Calculated results with some random noise added

Calculations on the Ga_Zr-Nb_Zr complex in monoclinic ZrO2 with approximate HSE06 (remark: the host may rearrange around Ga_Zr–Nb_Zr(+2)) yield a +2/+1 charge-state transition energy above the VBM of 0.5 eV.
With approximate HSE06, we obtain for the Mg_Hf-Sr_Hf complex in monoclinic HfO2 in P21/c (remark: the host may rearrange around Mg_Hf–Sr_Hf(-2); Mg_Hf–Sr_Hf(-4) may not be converged) a position of the -2/-4 level above the VBM of 2.2 eV.